Estimates for ideal, clean interfaces

Calculations on Pnma FeB(110) on a Fm3̄m Pt(100) substrate with surrogate r2SCAN+rVV10 yield a work of separation of 4.44 J/m^2. Calculations on R3̄m PdCoO₂(011̄2) on a P6₃/mmc Sr(101̄1) substrate with surrogate r2SCAN+rVV10 yield a work of separation of 2.3 J/m^2. Calculations on Pm3̄m PdCu₃(111) on a R3̄m Ba₃Nb₂O₈(0001) substrate with surrogate r2SCAN+rVV10 (remark: this method failed a lab check: work of separation) yield a work of separation of 0.48 J/m^2. Calculations on Pnma Co2Si(100) on I41/amd MoB(001) with surrogate r2SCAN+rVV10 yield a work of separation of 5.24 J/m^2. Calculations on Fm3̄m HfO₂(111) on a P3̄m1 Pr₂O₂S(0001) substrate with surrogate r2SCAN+rVV10 yield a work of separation of 1.02 J/m^2. Calculations on Pm-3m ScAl3(100) on Fm-3m Co2FeSi(111) with surrogate r2SCAN+rVV10 yield a work of separation of 4.65 J/m^2. With surrogate r2SCAN+rVV10, we obtain for P6̄2m Yb₃Si₅(101̄1) on a Pnma Ru₂Si(010) substrate a work of separation of 3.38 J/m^2. Calculations on LaScO₃(001) covered by Sr(001) with surrogate r2SCAN+rVV10 (remark: this method failed a lab check: a work of adhesion's change between two substrates) yield a work of separation of 0.8 J/m^2. With surrogate r2SCAN+rVV10, we obtain for C2/c CaGa₄O₇(201̄) on a C2/m Ga₄GeO₈(201̄) substrate a work of separation of 0.7 J/m^2. With surrogate r2SCAN+rVV10, we obtain for P6₃/mmc MnBi(101̄0) on an I4̄2d MgSiAs₂(100) substrate (remark: this method failed a lab check: work of separation) a work of separation of 0.96 J/m^2. With surrogate r2SCAN+rVV10, we obtain for R3̄m PtCoO₂(0001) on an I4/mcm Mo₅Si₃(100) substrate a work of separation of 6.1 J/m^2. Calculations on Fm-3m Pt(100) on P-43m Cu3TaSe4(100) with surrogate r2SCAN+rVV10 (remark: this method failed a lab check: work of separation) yield a work of separation of 1.7 J/m^2. Calculations on Fm3̄m Ag(100) on a R3̄m RbTmS₂(0001) substrate with surrogate r2SCAN+rVV10 (remark: this method failed a lab check: work of separation) yield a work of separation of 0.3 J/m^2. With surrogate r2SCAN+rVV10, we obtain for Pnma Ru₂Si(010) on a Pn3̄m SiC₂N₄(110) substrate (remark: this method failed a lab check: work of separation) a work of separation of 0.85 J/m^2. With surrogate r2SCAN+rVV10, we obtain for P-4m2 Si3Ge(112) [diamond structure (110)] on F-43m CdTe(110) a work of separation of 0.99 J/m^2. Calculations on Pnma PtSi(101) on a Pm3̄m CoGa(110) substrate with surrogate r2SCAN+rVV10 yield a work of separation of 2.77 J/m^2. With surrogate r2SCAN+rVV10, we obtain for Pm3̄m Po(100) on a Cmcm Al₂TiO₅(011) substrate (remark: this method failed a lab check: work of separation) a work of separation of 0.3 J/m^2. Calculations on P6/mmm HfB₂(0001) on a Cmcm CaAg(010) substrate with surrogate r2SCAN+rVV10 yield a work of separation of 2.61 J/m^2. Calculations on Pm3̄n Mo₃Ge(111) on a Fm3̄m LaH₂(111) substrate with surrogate r2SCAN+rVV10 yield a work of separation of 2.73 J/m^2. With surrogate r2SCAN+rVV10, we obtain for Cmcm ZrSi(001) on a Pm3̄m MgAg(100) substrate a work of separation of 2 J/m^2. Calculations on Fm3̄m ThSe(100) on a Pnma CuSbS₂(001) substrate with surrogate r2SCAN+rVV10 (remark: this method failed a lab check: work of separation) yield a work of separation of 2.01 J/m^2. With surrogate r2SCAN+rVV10, we obtain for P3̄m1 Ag₂F(011̄1) on a Cmcm BaPd(010) substrate a work of separation of 1.78 J/m^2. Calculations on Pm3̄m SrTiO₃(110) on a P3̄m1 La₂O₂S(011̄1) substrate with surrogate r2SCAN+rVV10 yield a work of separation of 0.83 J/m^2. With surrogate r2SCAN+rVV10, we obtain for Nb-terminated NbB₂(0001) covered by Pb(001) (remark: this method has passed no lab check, and failed one on pairs that react) a work of separation of 2.63 J/m^2. With surrogate r2SCAN+rVV10, we obtain for Pm3̄m LaSn₃(111) on a Pm3̄m TmIn₃(111) substrate a work of separation of 1.71 J/m^2. Calculations on Imm2 Cu₂SnTe₃(121) on a Cmcm ZrSi(001) substrate with surrogate r2SCAN+rVV10 yield a work of separation of 1.64 J/m^2. Calculations on YAlO₃(010) covered by Zr(0001) with surrogate r2SCAN+rVV10 (remark: this method failed a lab check: a work of adhesion's change between two substrates) yield a work of separation of 3.09 J/m^2. With surrogate r2SCAN+rVV10, we obtain for Fd3̄m YNi₂(111) on an I4/mmm WSi₂(101) substrate a work of separation of 3.73 J/m^2. With surrogate r2SCAN+rVV10, we obtain for Fm3̄m HoTe(100) on a P4/nmm InBi(001) substrate a work of separation of 0.69 J/m^2. Calculations on Im-3m Mo(111) on C2/m Ni3Sn4(20-1) with surrogate r2SCAN+rVV10 yield a work of separation of 3.36 J/m^2. Calculations on P6̄2m Pt₂Ge(101̄0) on an I4/mmm In(101) substrate with surrogate r2SCAN+rVV10 yield a work of separation of 2.31 J/m^2. With surrogate r2SCAN+rVV10, we obtain for Pm3̄m TmTl(100) on a Pm3̄m LaMg(100) substrate a work of separation of 2.08 J/m^2.